ML-r2SCAN+rVV10 predicts that UY$_{2}$Cs$_{3}$S$_{6}$ (C2/m, no. 12) has a predicted bandgap energy of 0.10 eV.